Properties predicted by machine learning for real and hypothetical materials (not first-principles results)

- CoIr$_{2}$Sn$_{7}$(211) surface [#139]: an ML model of the study of adsorption in HSE06+D4 (starting from r²SCAN's structures) adsorption energy of C by HSE06+D4 3.4 eV
- CaNi2Zn3 [P6/mmm], (11-22) surface: ML-RPBE adsorption energy of H by RPBE -0.4 eV
- V$_{3}$Bi(110) surface [#223]: an ML model of the study of adsorption in HSE06+D4 (starting from r²SCAN's structures) adsorption energy of H by HSE06+D4 -1.3 eV
- HgNbO3 [Pm-3m], (110) surface: an ML model of the study of adsorption in HSE06 (starting from r²SCAN's structures) adsorption energy of NH3 by HSE06 -0.9 eV
- Co [P63/mmc], (0001) surface: ML-RPBE adsorption energy of N by RPBE 0.1 eV
- Ba$_{2}$Rh$_{2}$Sn(001) surface [#71]: ML-RPBE adsorption energy of O by RPBE -0.8 eV
- CaRh$_{2}$B$_{2}$(111) surface [#70]: an ML model of the study of adsorption in HSE06 (starting from r²SCAN's structures) adsorption energy of H by HSE06 -0.9 eV
- Zr$_{2}$PdSe$_{4}$(10$\bar{1}$1) surface [#147]: ML-RPBE adsorption energy of OOH by RPBE 3.3 eV
- TiGe$_{2}$Be(111) surface [#225]: an ML model of the study of adsorption in HSE06 (starting from r²SCAN's structures) adsorption energy of Cl by HSE06 -1.1 eV
- Cu$_{4}$SiGa(101) surface [#12]: an ML model of the study of adsorption in HSE06 (starting from r²SCAN's structures) adsorption energy of H by HSE06 -0.2 eV
- YVSn(101) surface [#129]: an ML model of the study of adsorption in HSE06+D4 (starting from r²SCAN's structures) adsorption energy of O by HSE06+D4 -3.0 eV
- NbAu$_{2}$(010) surface [#71]: ML-BEEF-vdW, on RPBE's structures adsorption energy of CO by BEEF-vdW -1.3 eV
- NdAlBi$_{2}$(011) surface [#1]: an ML model of the study of adsorption in HSE06+D4 (starting from r²SCAN's structures) adsorption energy of C by HSE06+D4 3.4 eV
- titanium sesquisulfide (Ti$_{2}$S$_{3}$) [#9], (010)-oriented surface: an ML model of the study of adsorption in HSE06+D4 (starting from r²SCAN's structures) adsorption energy of H by HSE06+D4 -0.2 eV
- titania (TiO$_{2}$) [#60], (111)-oriented surface: an ML model of the study of adsorption in HSE06+D4 (starting from r²SCAN+rVV10's structures) adsorption energy of CO by HSE06+D4 -0.5 eV
- Fe$_{3}$Cr$_{4}$Cu(100) surface [#83]: ML-RPBE adsorption energy of N by RPBE -1.5 eV